Approximate values from a learned model for materials that may not exist (not first-principles results):

When the GaAs/In0.5Al0.5As0.5P0.5 heterojunction on a (001) GaAs substrate is calculated with ML-HSE06 + spin-orbit coupling (remark: this method failed a lab check), the valence band step from In0.5Al0.5As0.5P0.5 to GaAs is 0.4 eV.
When the GaAs0.5Sb0.5/GaP0.25Sb0.75 heterojunction on a (001) GaSb substrate is calculated with ML-HSE06 + spin-orbit coupling (remark: this method failed a lab check), the valence band step from GaP0.25Sb0.75 to GaAs0.5Sb0.5 is 0.0 eV.
When the Si0.09375Ge0.90625/Si0.40625Ge0.59375 heterojunction on a (001) Si0.84Ge0.16 substrate is calculated with ML-HSE06 + spin-orbit coupling (remark: this method failed a lab check), the valence band step from Si0.40625Ge0.59375 to Si0.09375Ge0.90625 is 0.3 eV.
We ran ML-HSE06 + spin-orbit coupling on the In0.4375Ga0.5625As0.9375Sb0.0625/InP heterojunction on a (110) InP substrate (remark: this method failed a lab check) and found that its valence band step from InP to In0.4375Ga0.5625As0.9375Sb0.0625 is 0.5 eV.
We ran ML-HSE06 + spin-orbit coupling on the Al0.1875Ga0.8125Sb/In0.4375Al0.0625Ga0.5As heterojunction on a (110) InAs substrate (remark: this method failed a lab check) and found that its valence band step from In0.4375Al0.0625Ga0.5As to Al0.1875Ga0.8125Sb is 0.4 eV.
We ran ML-HSE06 + spin-orbit coupling on the InP/Zn0.1875Mg0.8125Se heterojunction on a (001) InP substrate (remark: this method failed a lab check) and found that its valence band step from Zn0.1875Mg0.8125Se to InP is 1.1 eV.
We ran ML-HSE06 + spin-orbit coupling on GaAs/In0.3125Al0.3125Ga0.375As0.125P0.875 on GaAs(001) (remark: this method failed a lab check) and found that its valence band step from In0.3125Al0.3125Ga0.375As0.125P0.875 to GaAs is 0.5 eV.
When the Al0.375Ga0.625N/In0.125Al0.375Ga0.5N heterojunction on a (0001) AlN substrate is calculated with ML-HSE06 + spin-orbit coupling (remark: this method failed a lab check), the valence band step from In0.125Al0.375Ga0.5N to Al0.375Ga0.625N is -0.3 eV.
We ran ML-HSE06 + spin-orbit coupling on the AlP0.25Sb0.75/In0.9375Ga0.0625P heterojunction on a (110) InP substrate (remark: this method failed a lab check) and found that its valence band step from In0.9375Ga0.0625P to AlP0.25Sb0.75 is 0.7 eV.
When In0.5625Ga0.4375As/GaAs0.8125Sb0.1875 on InP(001) is calculated with ML-HSE06 + spin-orbit coupling (remark: this method failed a lab check), the valence band step from GaAs0.8125Sb0.1875 to In0.5625Ga0.4375As is -0.3 eV.
We ran ML-HSE06 + spin-orbit coupling on the GaAs0.6875Sb0.3125/AlAs heterojunction on a (110) GaAs0.5P0.5 substrate (remark: this method failed a lab check) and found that its valence band step from AlAs to GaAs0.6875Sb0.3125 is 1.1 eV.
We ran ML-HSE06 + spin-orbit coupling on the Al0.625Ga0.375P/Cd0.25Mg0.75S0.3125Se0.6875 heterojunction on a (001) InP substrate (remark: this method failed a lab check) and found that its valence band step from Cd0.25Mg0.75S0.3125Se0.6875 to Al0.625Ga0.375P is 1.2 eV.
When the GaAs0.9375P0.0625/GaAs0.5P0.375Sb0.125 heterojunction on a (001) GaP substrate is calculated with ML-HSE06 + spin-orbit coupling (remark: this method failed a lab check), the valence band step from GaAs0.5P0.375Sb0.125 to GaAs0.9375P0.0625 is -0.1 eV.
When the In0.375Ga0.625As/Hg0.4375Zn0.25Mg0.3125Se heterojunction on a (001) InP substrate is calculated with ML-HSE06 + spin-orbit coupling (remark: this method failed a lab check), the valence band step from Hg0.4375Zn0.25Mg0.3125Se to In0.375Ga0.625As is 0.7 eV.
When AlAs0.5P0.5/Al0.4375Ga0.5625As0.1875P0.8125 on InP(001) is calculated with ML-HSE06 + spin-orbit coupling (remark: this method failed a lab check), the valence band step from Al0.4375Ga0.5625As0.1875P0.8125 to AlAs0.5P0.5 is -0.2 eV.
We ran ML-HSE06 + spin-orbit coupling on the AlAs/In0.5Al0.375Ga0.125P heterojunction on a (110) Ge substrate (remark: this method failed a lab check) and found that its valence band step from In0.5Al0.375Ga0.125P to AlAs is 0.1 eV.